Crystal  Space group  System  Method  Remark  Result
Ca5Hf3Ru4O19  Pnma, No. 62  (121) face  ML-RPBE  -  O adsorption energy (RPBE) 0.76 eV
Al15Si  P4/nmm  (102) surface  ML-r2SCAN meta-GGA  -  surface formation energy 0.95 J m⁻²
In0.8125Ga0.1875As0.5625P0.4375–In0.625Ga0.375As0.8125P0.1875 heterointerface (substrate: AlAs0.625Sb0.375(001))  -  -  ML-HSE06+SOC  this method failed a lab check  CBM of the second layer relative to the first layer -0.06 eV
Ta3Ba on amorphous HfO2  -  -  ML-r2SCAN meta-GGA  a learned potential made the glass  rigid work of separation 2.17 J m⁻²
indium metal  I41/amd, No. 141  dilute Mn impurity  ML-r2SCAN meta-GGA  -  impurity solution energy relative to its pure element 0.47 eV
KMgH3 (100) deposited on InGaN2 (010) [wurtzite (10-10)]  -  -  ML-r²SCAN+rVV10  this method failed a lab check  W_sep 1.24 J m⁻²
La2BrCl  I41/amd, No. 141  -  ML-r2SCAN meta-GGA  -  formation energy -1.68 eV/atom
HfCo2 contact to AlSb (001)  -  -  ML-r2SCAN meta-GGA  -  interfacial energy σ 0.95 J m⁻²
Hf–Nb–Y–O glass (17.7 at.% Hf, 9.2 at.% Nb, 5.9 at.% Y and 67.2 at.% O)  -  -  ML-r²SCAN+rVV10  a learned potential made the glass  ΔE_form -3.51 eV/atom
ZrNb7Tl2InSb3  P-3m1, No. 164  -  ML-r2SCAN meta-GGA  -  formation energy -0.19 eV/atom
TiO2 (112) [I41/amd]/Ca3BiN (100) heterojunction  -  -  ML-r²SCAN+rVV10 with HSE06 band edges  -  VBM of the film relative to the substrate -3.73 eV
Cs3In3Sb2  R-3m  -  ML-r²SCAN+rVV10  -  conduction-band effective mass 0.49 m0